Machine-learning estimates, not calculations

compound	functional	remark	work of separation [J/m²]
Pm-3m ScF3(110) on P21/m TiS3(10-1)	estimated r2SCAN+rVV10	-	0.41
tetragonal RuO₂(110) covered by orthorhombic NiB(010)	estimated r2SCAN+rVV10	-	1.71
cubic V(110) covered by tetragonal Co₂B(211)	estimated r2SCAN+rVV10	-	5.8
cubic LiCl(100) covered by tetragonal Mo₂B(001)	estimated r2SCAN+rVV10	this method failed a lab check: work of separation	0.55
Pmc21 AlGaN2(010) [wurtzite (10-10)] on I41/amd YVO4(110)	estimated r2SCAN+rVV10	-	1.08
cubic SrMg(111) covered by cubic PrMg₂(111)	estimated r2SCAN+rVV10	-	1.61
cubic Rb₂PtCl₆(110) covered by cubic LaMg(100)	estimated r2SCAN+rVV10	this method failed a lab check: work of separation	2.86
cubic TiTc(110) covered by cubic HfN(100)	estimated r2SCAN+rVV10	-	3.47
trigonal SnSe₂(0001) covered by hexagonal Ti₅Si₃(0001)	estimated r2SCAN+rVV10	this method failed a lab check: work of separation	3.55
film of Au(001) on TaSi₂(0001)	estimated r2SCAN+rVV10	this method has passed no lab check, and failed one on pairs that react	2.96
film of AgMg(110) on tetragonal zirconia-structured HfO₂(001)	estimated r2SCAN+rVV10	this method failed a lab check: a work of adhesion's change between two substrates	1.05
film of Co(0001) on V-terminated SrVO₃(001)	estimated r2SCAN+rVV10	this method has passed no lab check, and failed one on pairs that react	1.97
orthorhombic LaAsTe(001) covered by tetragonal PdHg(101)	estimated r2SCAN+rVV10	this method failed a lab check: work of separation	1.16
cubic BeSe(111)A covered by rhombohedral BiI₃(0001)	estimated r2SCAN+rVV10	-	0.33
I4/mcm Ta2Si(101) on Pm-3n V3Sb(100)	estimated r2SCAN+rVV10	-	4.51
hexagonal Pm(0001) covered by hexagonal Pd₂Si(0001)	estimated r2SCAN+rVV10	-	3.51